ML-HSE06 + spin-orbit coupling predicts that the indium arsenide/ZnCdTe (Zn fraction 0.9375) heterojunction, coherently strained to (001)-oriented InAs (remark: this method failed a lab check) has a CBM of the second layer relative to the first layer of 1.5 eV. ML-DFT (r2SCAN) predicts that a-Hf0.52Zr0.41Ba0.07O1.93 (remark: a learned potential made the glass) has a low-frequency dielectric constant of 20. ML-DFT (r2SCAN) gives orthorhombic Mg3Zr8AlFe3Ru (space group Cmmm) an estimated band gap of 0.0 eV. ML-r²SCAN+rVV10 predicts that monoclinic C12H16K2N12S16Mg (space group C2/m) has a CBM effective mass of 3 m_0.